Values estimated by a neural network for possibly hypothetical materials (not calculations):

With ML-r2SCAN, quasi-harmonic to first order, we obtain for TiN (Fm-3m) a direction-averaged linear expansion coefficient αL(300 K) computed with the r2SCAN functional of 7 ×10⁻⁶ K⁻¹.